Approximate values from a learned model for known or invented materials:

ML-r²SCAN+rVV10 shifted to the HSE06 gap run on Au1 S2 Tl1 in R-3m finished: α_dir(589 nm) = 0.5 per μm
ML-r²SCAN+U shifted to the HSE06 gap run on Ba4Al4Mn2Nb4O23 in C2/m finished: α_dir(589 nm) = 0.0 per μm
ML-r²SCAN+U shifted to the HSE06 gap run on Ca1 F6 Tl2 V1 in Fm-3m finished: α_dir(589 nm) = 0.0 per μm
ML-r²SCAN+rVV10 shifted to the HSE06 gap run on Ra2MgP2 in Cmc21 finished: α_dir(589 nm) = 4.9 per μm
ML-r²SCAN+rVV10 shifted to the HSE06 gap run on Ba4 C5 Li6 O4 S1 in P-1 finished: α_dir(589 nm) = 0.0 per μm
ML-r²SCAN+U shifted to the HSE06 gap run on Mo2 O6 Ti1 V1 in R3 finished: α_dir(589 nm) = 1.1 per μm
ML-r²SCAN shifted to the HSE06 gap run on Sr4TiSn3Si12O36 in P312 finished: α_dir(589 nm) = 0.0 per μm
ML-r²SCAN+rVV10 shifted to the HSE06 gap run on C15H10IFO3S in P-1 finished: α_dir(589 nm) = 0.0 per μm
ML-r²SCAN+rVV10 shifted to the HSE06 gap run on C11H15FAs2O5 in C2 finished: α_dir(589 nm) = 0.0 per μm
ML-r²SCAN+rVV10 shifted to the HSE06 gap run on As1 Cl3 H12 O7 in R3c finished: α_dir(589 nm) = 0.0 per μm
ML-r²SCAN+U shifted to the HSE06 gap run on RbLuV2O7 in P1 finished: α_dir(589 nm) = 0.0 per μm
ML-r²SCAN shifted to the HSE06 gap run on AgAl5S8 in P-42m finished: α_dir(589 nm) = 0.0 per μm